Machine-learning estimates, not calculations

Compound  Method  Remark  W_sep [J m⁻²]
film of BaSnO3(110) on BaMgF4(010)  surrogate r²SCAN+rVV10  -  1
film of W2C(101) on TiN(100)  surrogate r²SCAN+rVV10  -  3.28
film of Co2MnSi(110) on Bi2TeO5(100)  surrogate r²SCAN+rVV10  this method failed a lab check: work of separation  1.16
Pm-3m Ba3SnO(110) on Pm-3m ScPt(110)  surrogate r²SCAN+rVV10  -  0.81
Pnma FeB(210) on Pm-3m CsPbBr3(110)  surrogate r²SCAN+rVV10  this method failed a lab check: work of separation  0.52
film of YAg(110) on Ti3Se4(10-10)  surrogate r²SCAN+rVV10  -  1.96
film of Nb3B2(100) on Pr2O2Te(101)  surrogate r²SCAN+rVV10  this method failed a lab check: work of separation  1.71
P-62m Pt2Ge(11-21) on I4/mmm In(101)  surrogate r²SCAN+rVV10  -  2.12
film of TlAgTe(001) on RbSmSe2(10-14)  surrogate r²SCAN+rVV10  -  0.56
film of ScPd3(111) on BeO(0001)B  surrogate r²SCAN+rVV10  this method failed a lab check: work of separation  2.03
film of NbGe2(0001) on Ag(100)  surrogate r²SCAN+rVV10  -  2.14
film of TaP(101) on InGaP2(001) [zincblende (100)]  surrogate r²SCAN+rVV10  this method failed a lab check: work of separation  1.77